ML estimates for known or invented materials (not simulated directly)

LaBS3O12 in No. 15
functional: ML-DFT-r2SCAN
electron effective mass: 39 m_e

In(HTeO4)3 in P21/c
functional: ML-DFT-r2SCAN
electron effective mass: 0.45 m_e